# Neural-network predictions for real and hypothetical materials (not calculations)

When TbMnMo$_{5}$S$_{8}$ in No. 1 is calculated with ML-HSE06 (remark: 4f levels left out), the predicted E$_{g}$ is 1.37 eV.
When Ag$_{2}$CoSe$_{16}$ in No. 117 is calculated with ML-HSE06, the predicted E$_{g}$ is 0.21 eV.
We ran ML-HSE06 on LiTlMg$_{6}$O$_{8}$ in No. 225 and found that its predicted E$_{g}$ is 3.78 eV.
We ran ML-HSE06 on PtSbS$_{3}$ in No. 62 and found that its predicted E$_{g}$ is 0.00 eV.
When Mg$_{3}$CrC$_{3}$ in No. 176 is calculated with ML-HSE06, the predicted E$_{g}$ is 0.53 eV.
We ran ML-HSE06 on Ca$_{5}$MgWO$_{6}$F$_{6}$ in No. 1 and found that its predicted E$_{g}$ is 5.06 eV.
We ran ML-HSE06 on Sr$_{7}$MgAl$_{12}$O$_{24}$Se$_{2}$ in No. 160 and found that its predicted E$_{g}$ is 3.96 eV.
We ran ML-HSE06 on Sr$_{3}$Hf$_{2}$Ge$_{2}$Mo$_{3}$O$_{20}$ in No. 15 and found that its predicted E$_{g}$ is 4.26 eV.
We ran ML-HSE06 on Ag4InTe5 in I4 and found that its predicted E$_{g}$ is 0.00 eV.
We ran ML-HSE06 on ScNb$_{3}$O$_{6}$ in No. 182 and found that its predicted E$_{g}$ is 1.92 eV.
When Sr$_{3}$P$_{4}$S$_{9}$ in No. 33 is calculated with ML-HSE06, the predicted E$_{g}$ is 2.97 eV.
When ZnIn$_{2}$Ga$_{2}$TeAs$_{4}$ in No. 3 is calculated with ML-G0W0 with spin-orbit coupling, the predicted E$_{g}$ is 0.81 eV.
When PdP2 in Pa-3 is calculated with ML-HSE06, the predicted E$_{g}$ is 0.19 eV.
When Co$_{8}$Rh$_{2}$P in No. 12 is calculated with ML-HSE06, the predicted E$_{g}$ is 0.00 eV.
When Cs$_{2}$K$_{2}$OCl$_{2}$ in No. 139 is calculated with ML-HSE06, the predicted E$_{g}$ is 2.40 eV.
When Cs$_{2}$CeMnTe$_{4}$ in No. 10 is calculated with ML-HSE06, the predicted E$_{g}$ is 0.82 eV.
We ran ML-HSE06 on Sc2S in P63mc and found that its predicted E$_{g}$ is 0.00 eV.
When Pt2In2Ge in Imma is calculated with ML-HSE06, the predicted E$_{g}$ is 0.00 eV.
We ran ML-HSE06 on K$_{4}$Li$_{4}$Hf$_{3}$ThSe$_{12}$ in No. 156 and found that its predicted E$_{g}$ is 1.66 eV.
When Ra$_{3}$Mg$_{2}$Ti$_{4}$Nb$_{6}$O$_{28}$ in No. 5 is calculated with ML-HSE06, the predicted E$_{g}$ is 4.06 eV.
When POBr2Cl in P21/c is calculated with ML-G0W0 with spin-orbit coupling, the predicted E$_{g}$ is 6.90 eV.
We ran ML-HSE06 on PaSnCl6 in R-3 and found that its predicted E$_{g}$ is 2.99 eV.
When Fe$_{2}$CuGe$_{9}$O$_{12}$ in No. 190 is calculated with ML-HSE06, the predicted E$_{g}$ is 1.86 eV.
We ran ML-GW (G0W0 from r2SCAN) on KMoF6 in P-1 and found that its predicted E$_{g}$ is 3.37 eV.
We ran ML-HSE06 on Bi3AsS3 in R3m and found that its predicted E$_{g}$ is 0.58 eV.
When Mg$_{2}$WO$_{5}$ in No. 15 is calculated with ML-GW (G0W0 from r2SCAN), the predicted E$_{g}$ is 4.92 eV.
When ZnSi$_{3}$GeP$_{5}$N in No. 9 is calculated with ML-GW (G0W0 from r2SCAN), the predicted E$_{g}$ is 1.81 eV.
We ran ML-HSE06 on C20H40CuN6O6 in P-1 and found that its predicted E$_{g}$ is 3.83 eV.
When Tl$_{2}$Ag$_{2}$GeS$_{4}$ in No. 2 is calculated with ML-HSE06, the predicted E$_{g}$ is 2.12 eV.
When Sc$_{2}$TiO$_{5}$ in No. 63 is calculated with ML-DD-r2SCANH, the predicted E$_{g}$ is 5.82 eV.
When MgCdBe2Se4 in I-4 is calculated with ML-GW (G0W0 from r2SCAN), the predicted E$_{g}$ is 3.98 eV.
We ran ML-HSE06 on C$_{11}$H$_{8}$Cl$_{2}$N$_{2}$OZn in No. 15 and found that its predicted E$_{g}$ is 3.80 eV.